Estimates, from a fitted model

# ML-estimated elastic constant C44 [GPa]; ML-estimated average volume per atom [Å³]; ML-estimated melting point [kelvins]; ML-estimated formation enthalpy [eV/atom]
Mg0.75Be0.25O: 130 8.81 2453 -3.11
Ni0.9977Au0.0023: 130 10.94 1714 -0.01
CeIrAl5: 73 18.43 1818 -0.67
Nb2Co(PbO3)3: 54 13.28 1536 -2.04
TaSe: 44 18.90 2031 -0.67
Mg2Ti6N9: 150 10.07 2238 -1.61
Lu8Sc3S3: 43 24.2 1747 -0.93
R3c Fe3Ru13: 170 13.42 2087 0.04